Approximate values: calculated results with some random noise added.

In the case of zinc substituting for gallium neighboring carbon substituting for nitrogen (Zn$_{Ga}$–C$_{N}$) in gallium nitride, the E$_b$ (C$_{N}$′ + Zn$_{Ga}$′ ⇌ (C$_{N}$–Zn$_{Ga}$)′′, positive means attraction) from approximate DFT (r2SCAN) is -1.00 eV.
For reference, the approximate hybrid DFT (HSE06) E$_b$ (H$_{i}^{•}$ + H$_{i}^{•}$ ⇌ (H$_{i}$–H$_{i}$)$^{••}$, positive means attraction) for a hydrogen interstitial defect neighboring a hydrogen interstitial defect (H$_{i}$–H$_{i}$) in zinc-blende ZnS (F$\bar{4}$3m) is about -0.09 eV.
We consider C on Al's site next to Ga on Al's site in α-Al2O3 (R-3c), for which the approximate DFT (r2SCAN) E$_b$ (C$_{Al}^{••}$ + Ga$_{Al}^{×}$ ⇌ (C$_{Al}$–Ga$_{Al}$)$^{••}$, positive means attraction) is about 0.3 eV.
If you need the E$_b$ (Fermi energy at the conduction band edge, positive means attraction) for sulfur substituting for arsenic neighboring gallium on the arsenic site (S$_{As}$–Ga$_{As}$) in gallium arsenide, approximate hybrid DFT (HSE06) gives 0.8 eV.
We consider gallium on the antimony site neighboring beryllium substituting for gallium (Ga$_{Sb}$–Be$_{Ga}$) in gallium antimonide, for which the approximate hybrid DFT (HSE06) E$_b$ (Fermi energy at mid-gap, positive means attraction) is -0.4 eV.
Next is an oxygen-site vacancy neighboring strontium substituting for zirconium (V$_{O}$–Sr$_{Zr}$) in baddeleyite (zirconium dioxide), where approximate PBE0 puts the E$_b$ (Sr$_{Zr}$′′ + V$_{O}^{••}$ ⇌ (Sr$_{Zr}$–V$_{O}$)$^{×}$, positive means attraction) at about 2.01 eV.
The approximate hybrid DFT (HSE06) value of the E$_b$ (Fermi energy at the conduction band edge, positive means attraction) for a hydrogen interstitial defect neighboring molybdenum substituting for tungsten (H$_{i}$–Mo$_{W}$) in 2H-tungsten disulfide is 0.5 eV.
Estimated E$_b$ (Nb$_{Zr}^{×}$ + V$_{O}^{×}$ ⇌ (Nb$_{Zr}$–V$_{O}$)$^{×}$, positive means attraction) for an oxygen-site vacancy neighboring niobium substituting for zirconium (V$_{O}$–Nb$_{Zr}$) in baddeleyite (zirconium dioxide) (approximate DFT (r2SCAN)): 0.31 eV.
In this work, the E$_b$ (Fermi energy at mid-gap, positive means attraction) for a hydrogen interstitial defect neighboring yttrium substituting for hafnium (H$_{i}$–Y$_{Hf}$) in HZO (Pc, an ordered alloy) at the approximate hybrid DFT (HSE06) level is about 0.03 eV.
For the E$_b$ (Al$_{Si}$′ + B$_{Si}^{×}$ ⇌ (Al$_{Si}$–B$_{Si}$)′, positive means attraction) for Al on Si's site next to B on Si's site in β-Si3N4 (P63/m), the approximate PBE0 value is about 0.51 eV.
For the E$_b$ (C$_{N}$′ + Ca$_{Al}$′ ⇌ (C$_{N}$–Ca$_{Al}$)′′, positive means attraction) of calcium substituting for aluminum neighboring carbon substituting for nitrogen (Ca$_{Al}$–C$_{N}$) in aluminum nitride, approximate DFT (r2SCAN) yields -0.86 eV.
Entry for an arsenic-site vacancy neighboring oxygen substituting for arsenic (V$_{As}$–O$_{As}$) in gallium arsenide (remark: O_As–v_As(-2) can rearrange into a lower defect; the host may rearrange around O_As–v_As(-2); O_As–v_As can rearrange into a lower defect; the host may rearrange around O_As(-1); v_As can rearrange into a lower defect): approximate hybrid DFT (HSE06) E$_b$ (Fermi energy at the conduction band edge, positive means attraction) = about 0.87 eV.
If you need the E$_b$ (La$_{Hf}^{×}$ + F$_{i}^{•}$ ⇌ (La$_{Hf}$–F$_{i}$)$^{•}$, positive means attraction) for a fluorine interstitial defect neighboring lanthanum substituting for hafnium (F$_{i}$–La$_{Hf}$) in monoclinic hafnia (remark: the host may rearrange around La_Hf–F_i(+1); a lower state of La_Hf–F_i(+1) may be missing; F_i(+1) can rearrange into a lower defect; F_i can rearrange into a lower defect), approximate hybrid DFT (HSE06) gives about 2.32 eV.
Entry for a hydrogen interstitial defect neighboring nitrogen substituting for oxygen (H$_{i}$–N$_{O}$) in rutile tin dioxide: approximate PBE0 E$_b$ (N$_{O}$′ + H$_{i}^{•}$ ⇌ (N$_{O}$–H$_{i}$)$^{×}$, positive means attraction) = about 1.68 eV.
For a system consisting of Mg on Zn's site next to interstitial F in InGaZnO4 (P2/m, an ordered alloy) (remark: Mg_Zn–F_i can rearrange into a lower defect; F_i can rearrange into a lower defect), the approximate hybrid DFT (HSE06) E$_b$ (Mg$_{Zn}^{×}$ + F$_{i}^{••}$ ⇌ (Mg$_{Zn}$–F$_{i}$)$^{••}$, positive means attraction) is about 0.35 eV.
The approximate DFT (r2SCAN) number for the E$_b$ (Ag$_{Zn}^{×}$ + H$_{i}^{•}$ ⇌ (Ag$_{Zn}$–H$_{i}$)$^{•}$, positive means attraction) of a hydrogen interstitial defect neighboring silver substituting for zinc (H$_{i}$–Ag$_{Zn}$) in cubic zinc sulphide is about 0.81 eV.
In the approximate PBE0 description of calcium substituting for gallium neighboring beryllium substituting for gallium (Ca$_{Ga}$–Be$_{Ga}$) in beta-gallium(III) oxide (C2/m), the E$_b$ (Be$_{Ga}^{×}$ + Ca$_{Ga}^{×}$ ⇌ (Be$_{Ga}$–Ca$_{Ga}$)$^{×}$, positive means attraction) is about 1.26 eV.
Density functional theory with approximate hybrid DFT (HSE06) puts the E$_b$ (Fermi energy at mid-gap, positive means attraction) for zirconium substituting for hafnium neighboring aluminum substituting for hafnium (Zr$_{Hf}$–Al$_{Hf}$) in ferroelectric orthorhombic hafnia at -0.02 eV.
